These notes report only estimates from a machine-learned model of what the named methods would give, not calculations or measurements. Some random noise has been added.

The work of separation (relaxed separated slabs minus the joined interface, per unit area, with the impurity on its preferred side) that ML-predicted r2SCAN+rVV10 assigns to the Ca(111)/B-ended W2B(001) (CuAl2 structure) junction incorporating a sheet density of 9.7e14 Zr atoms per cm² (remark: this method has passed no lab check, and failed one on pairs that react) is 1.8 J/m2.
Checked the ML-predicted r2SCAN+rVV10 relaxed film-substrate work of separation for olivine-type BeAl2O4(100) coated with Rh(111), with O at a dose of 5.2e14 cm^-2 at the boundary (remark: this method failed a lab check: a work of adhesion's change between two substrates) and got about 1.6 J/m2.
For the binding energy (energy released when two neutral defects form a neutral pair) for the nearest-neighbour pair of the Zr-on-Mg substitution and a single Zr atom replacing Mg in MgO (Fm-3m), the ML-predicted HSE06 value is 1.8 eV.
Our ML-predicted HSE06 estimate of the neutral-pair binding energy (positive when the pair is more stable than its separate neutral parts) for a pair of adjacent defects in ZnO comprising substitutional Mg on the Zn site and Pd substituting for Zn is 0.8 eV.
Modelling Sb occupying one Ge site and an extra Cu atom between lattice sites side by side in SiGe (F-43m) with ML-predicted HSE06, one finds that the neutral-state binding energy is about 0.2 eV.
What does ML-predicted r2SCAN+rVV10 give for the impurity-modified work of separation of the W(110)/rock salt-type ZrC(001) junction incorporating 13.6 atoms/nm² of Zr (remark: this method has passed no lab check, and failed one on pairs that react)? 2.76 J/m².
Here the neutral complex binding energy for the first-neighbour pair formed by B occupying one Ge site and an extra Cr atom between lattice sites in rutile GeO2 is given by ML-predicted HSE06 as 5.3 eV.
The binding energy obtained with ML-predicted HSE06 for the first-neighbour pair formed by Mn at an interstitial site and an extra B atom between lattice sites in SiGe (F-43m) (remark: all defects neutral) is 2.0 eV.
The ML-predicted r2SCAN+rVV10 prediction for the relaxed interfacial work of separation of the Sb(0001)/TiSi2(001) (C54 structure) junction incorporating 1.78 ML of N (remark: this method has passed no lab check, and failed one on pairs that react) is 0.6 J/m2.
